compound, symmetry, functional, remark, result
SrAl2F8, C2/m, ML-r2SCAN and r2SCAN+rVV10, -, static dielectric constant 7.6
amorphous Si50Ni25Sr18Zr7 oxynitride with 16% N, -, ML-r2SCAN, a learned potential made the glass, static dielectric constant 9.2
Mg(101̄0)/1L-PdS₂, -, ML-r2SCAN+rVV10 with HSE06 band edges, this method failed a lab check, electron barrier 0.62 eV
a-La₀.₅₂Si₀.₄₃Sc₀.₀₅O₁.₄₇N₀.₁₆, -, ML-r2SCAN, a learned potential made the glass, formation energy -3.23 eV/atom